amorphous Sb29Si10Se61 was studied in ML-r2SCAN+D3 (remark: a learned potential made the glass), where its estimated electronic band gap ignoring tail states equals 1.72 eV. Within ML-r2SCAN, KNa$_2$MgH$_5$ (Immm) is found to have an elastic shear modulus of 18.7 GPa. An isolated Hf solute atom in rhenium (P6$_3$/mmc) was studied in ML-r2SCAN, where its heat of solution ΔH$_{sol}$ from the pure element equals 0.28 eV. Within ML-r2SCAN+U, MgZnMo2O8 (C2/c) is found to have an elastic shear modulus of 51 GPa. non-crystalline Si$_{0.82}$B$_{0.18}$O$_{0.201}$N$_{1.139}$ was studied in ML-r2SCAN with HSE06's shift (remark: a learned potential made the glass; this method failed a lab check), where its estimated Tauc gap equals 4.52 eV. A (100)-oriented surface of Rb$_3$Au$_3$Zn$_4$ (P2$_1$/m) was studied in ML-r2SCAN, where its O adsorption energy (r2SCAN) equals -0.59 eV. Fm-3m TiN(100) on Fdd2 Au2O3(010), fit 2 was studied in ML-r2SCAN+rVV10 with HSE06 band edges (remark: this method failed a lab check), where its E$_c$ − E$_F$ at the interface equals 1.24 eV. Within ML-HSE06 + SOC, the In$_{0.9375}$Ga$_{0.0625}$As/In$_{0.6875}$Al$_{0.25}$Ga$_{0.0625}$P heterojunction, pseudomorphic on GaSb(001) (remark: this method failed a lab check) is found to have a valence-band edge of the first layer above that of the second layer of 0.24 eV.